Estimates, from a fitted model

For each compound: ML-estimated thermal conductivity [W/(cm K)]; ML-estimated enthalpy of formation [eV per atom]; ML-estimated Debye temperature [K]; ML-estimated volume per atom [Å³]
HgTe0.7S0.3, 0.0064 -0.18 140 30.6
Na2ZrO3, 0.0418 -2.88 528 12.64
CuCr₁.₃₅Sn₀.₆₅S₄ [Fd3̄m], 0.0138 -0.71 313 18.15
O₁₂PtSr₄Zr₃ [P4/m], 0.0273 -3.21 482 13.43
AgBS₂, 0.0151 -0.36 275 16.60
Ir₂P₂Pr, 0.110 -1.06 302 16.88
As₂CaCr₂, 0.179 -0.60 274 18.70
Zr₀.₉Y₀.₁O₁.₈₉₃, 0.0298 -3.80 552 11.65
Ba₃Se₅Ti, 0.0065 -1.97 206 30.1
CuGa₂MnO₆, 0.0418 -1.82 478 10.39
FeMgO2, 0.080 -2.29 622 9.91
As₂K₂Si, 0.0175 -0.54 202 29.4
Zr₀.₆Ti₀.₄CoMg, 0.130 -0.22 360 17.09
SeF6, 0.0147 -1.62 152 14.77
Cr₁.₈₁Sn₀.₁₉CuS₄ [Fd3̄m], 0.0200 -0.77 332 17.30
Cu₃Pd₀.₉₅₉₃Sn₀.₀₂₉₇N, 0.0255 0.03 322 11.71